TaTiS4 (Fdd2) was studied in ML-DFT-HSE06, where its estimated bandgap energy equals 0.00 eV.
Zn2ReO5(OH) (Cm) was studied in ML-DFT-HSE06, where its estimated bandgap energy equals 4.56 eV.
Ra2Sr2As2O (I4/mmm) was studied in ML-HSE06 with spin-orbit coupling, where its estimated bandgap energy equals 1.09 eV.
Within ML-DFT-HSE06, K2NaIrF6 (Fm-3m) is found to have an estimated bandgap energy of 4.61 eV.
Within ML-DFT-HSE06, Eu2Sc2GaBiO (Cm) is found to have an estimated bandgap energy of 0.00 eV.
Within ML-DFT-HSE06, PtNbTe5 (Pmm2) is found to have an estimated bandgap energy of 0.00 eV.
Na2CeScS4 (P2/m) was studied in ML-DFT-HSE06, where its estimated bandgap energy equals 2.28 eV.
Rb2NaTlCl6 (Fm-3m) was studied in ML-DFT-HSE06, where its estimated bandgap energy equals 3.29 eV.
Within ML-DFT-HSE06, K2SnUS4 (P2/m) is found to have an estimated bandgap energy of 1.90 eV.
Li3LaO3 (Pm-3m) was studied in ML-G0W0 with spin-orbit coupling, where its estimated bandgap energy equals 3.62 eV.
Within ML-HSE06 with spin-orbit coupling, FrLaS2 (R-3m) is found to have an estimated bandgap energy of 3.21 eV.
Na2YIO6 (Fddd) was studied in ML-DFT-HSE06, where its estimated bandgap energy equals 4.29 eV.
Within ML-DFT-HSE06, Sr3BiBr3 (Pbca) is found to have an estimated bandgap energy of 1.96 eV.
Cu9NiPd4Pt2 (P4/mmm) was studied in ML-DFT-HSE06, where its estimated bandgap energy equals 0.00 eV.
Within ML-DFT-HSE06, CuCrUSe4 (P2/m) is found to have an estimated bandgap energy of 0.24 eV.
CdGaPS (C222_1) was studied in ML-DD-r2SCANH with spin-orbit coupling, where its estimated bandgap energy equals 2.39 eV.
Within ML-DFT-HSE06, RbSc3Te5 (C2/m) is found to have an estimated bandgap energy of 0.99 eV.
CuGe2Te3 (Pnma) was studied in ML-DFT-HSE06, where its estimated bandgap energy equals 0.00 eV.
W2Sb3Se (C2/m) was studied in ML-DFT-HSE06, where its estimated bandgap energy equals 0.00 eV.
Within ML-DFT-HSE06, AgPd2Al5O8(OH)2 (P2/m) is found to have an estimated bandgap energy of 1.71 eV.
ordered ZnTe0.8Se0.2 (I4/mmm) was studied in ML-DFT-HSE06, where its estimated bandgap energy equals 0.30 eV.
Cs4SnMg3P4H12I12 (P1) was studied in ML-DFT-HSE06, where its estimated bandgap energy equals 3.06 eV.
RbInTeSe (Ima2) was studied in ML-DFT-HSE06, where its estimated bandgap energy equals 2.43 eV.
ordered In0.25Al0.75Sb (Pmn2_1) was studied in ML-DFT-HSE06, where its estimated bandgap energy equals 1.46 eV.
Ba3(AsO4)2 (P21/c) was studied in ML-DFT-HSE06, where its estimated bandgap energy equals 6.03 eV.
AgBi2O2(PO4) (Pna2_1) was studied in ML-DFT-HSE06, where its estimated bandgap energy equals 3.80 eV.
Within ML-DFT-HSE06, CrSbO4·H2O (P-1) is found to have an estimated bandgap energy of 3.67 eV.
Ba2ErS6 (P4_2/nmc) was studied in ML-DFT-HSE06 (remark: 4f levels left out), where its estimated bandgap energy equals 0.70 eV.
Cs2RbPuCl6 (P2_1/c) was studied in ML-DFT-HSE06, where its estimated bandgap energy equals 3.80 eV.
In2Sn2O5 (C2/m) was studied in ML-DFT-HSE06, where its estimated bandgap energy equals 1.08 eV.
BiAlSeCl4 (I-4) was studied in ML-HSE06 with spin-orbit coupling, where its estimated bandgap energy equals 3.15 eV.
BiIn2Se4I (Pnma) was studied in ML-HSE06+D3, where its estimated bandgap energy equals 2.11 eV.